Estimates, from a fitted model

Columns: ML-estimated unit-cell parameter c [Å]; ML-estimated room-temperature thermal conductivity [W m⁻¹ K⁻¹]; ML-estimated formation energy [eV/atom]; ML-estimated θ_D [K]; ML-estimated highest phonon frequency [cm⁻¹]
Na2MnSn2Si6N12 (P-31m) is 8.44 6.7 -0.90 615 1042
YCrSn (P63mc) is 7.52 3.59 -0.48 273 227
KCaAlF6 (P-31c) is 9.13 2.74 -3.88 412 605
ZrZn4Ga12HO24 (P63mc) is 11.63 4.45 -2.26 522 1007
Gd2LuO2 (I4/mmm) is 11.64 5.6 -2.55 279 378
Nd0.6La0.4H0.92I2 (P63/mmc) is 16.56 1.44 -1.49 161 744
Zn0.9S0.1 (P63/mmc) is 6.59 33.1 -0.20 290 262
Ba3Ca4B3S9F5 (P63mc) is 9.36 1.54 -2.46 287 1125
RbFe(MoS4)2 (P-3m1) is 8.94 2.06 -0.71 202 508
Pr3O2F4 (I4/mmm) is 12.58 4.49 -4.19 354 423
KTeGe (P63/mmc) is 10.42 2.18 -0.63 181 233
CsBeAs (P63/mmc) is 9.30 4.14 -0.47 251 588
BaNi(GeO3)2 (R-3m) is 18.36 2.57 -2.15 383 891
NaCuSe2 (I-42d) is 9.37 1.32 -0.58 199 236
DyIr2Ti2 (I4/mmm) is 13.04 22.4 -0.80 249 292
Mo5P1.73B1.27 (I4/mcm) is 6.12 18.1 -0.46 484 578